| Crystal | Method | Remark | Density [g/cm³] |
|---|---|---|---|
| amorphous Hf oxynitride with 75% N | ML-r²SCAN+rVV10 | a learned potential made the glass | 10.3 |
| Co0.54Cr0.46 metallic glass | ML-DFT (r2SCAN) | a learned potential made the glass | 7.8 |
| a-As0.18Sb0.13Te0.52Se0.17 | ML-r²SCAN+rVV10 | a learned potential made the glass | 5.5 |
| amorphous Fe75Sr22Sc3 | ML-DFT (r2SCAN) | a learned potential made the glass | 5.4 |
| amorphous Ge87Mo13 oxide | ML-r²SCAN+rVV10 | a learned potential made the glass | 3.8 |
| a-Ge0.1Sb0.32Se0.52S0.06 | ML-r²SCAN+rVV10 | a learned potential made the glass | 4.9 |
| amorphous barium lanthanum oxynitride (La/(Ba+La) = 0.16, N/(N+O) = 0.19) | ML-r²SCAN+rVV10 | a learned potential made the glass | 5.5 |
| amorphous Fe51W27Co22 | ML-DFT (r2SCAN) | a learned potential made the glass | 11.9 |
| amorphous Al85Sc15 oxide | ML-r²SCAN+rVV10 | a learned potential made the glass | 3.3 |
| amorphous Nb57Mg25Si12Ca6 oxide | ML-r²SCAN+rVV10 | a learned potential made the glass | 4.1 |
| a-Hf0.11Si0.16B0.73 | ML-DFT (r2SCAN) | a learned potential made the glass | 6.4 |
| amorphous Si72B23Zr5 oxide | ML-r²SCAN+rVV10 | a learned potential made the glass | 2.3 |
| amorphous W82Mo18 | ML-DFT (r2SCAN) | a learned potential made the glass | 16.5 |
| a-Sn0.69Ga0.17Mg0.08Ta0.06O1.865 | ML-r²SCAN+rVV10 | a learned potential made the glass | 6.4 |
| a-Te0.51Ti0.42La0.07O1.965 | ML-r²SCAN+rVV10 | a learned potential made the glass | 5.0 |
| a-Sn0.76Zn0.14Al0.1O1.81 | ML-r²SCAN+rVV10 | a learned potential made the glass | 6.2 |
| amorphous silicon boron oxynitride (B/(Si+B) = 0.16, N/(N+O) = 0.58) | ML-r²SCAN+rVV10 | a learned potential made the glass | 2.7 |
| amorphous Si55Y34B11 oxynitride with 18% N | ML-r²SCAN+rVV10 | a learned potential made the glass | 3.5 |
| a-Ti0.65Ta0.24Nb0.07Y0.04O2.135 | ML-r²SCAN+rVV10 | a learned potential made the glass | 5.2 |
| amorphous silicon phosphorus zinc oxynitride (P/(Si+P+Zn) = 0.32, Zn/(Si+P+Zn) = 0.3, N/(N+O) = 0.47) | ML-r²SCAN+rVV10 | a learned potential made the glass | 3.4 |
| a-Si0.59Ga0.33Zr0.08O1.835 | ML-r²SCAN+rVV10 | a learned potential made the glass | 3.1 |
| a-Sn0.35Mg0.28Ga0.24Zn0.13O1.47 | ML-r²SCAN+rVV10 | a learned potential made the glass | 5.4 |
| a-Hf0.46Ge0.38Sc0.16O1.92 | ML-r²SCAN+rVV10 | a learned potential made the glass | 6.6 |
| amorphous Co36Hf41B23 | ML-DFT (r2SCAN) | a learned potential made the glass | 11.8 |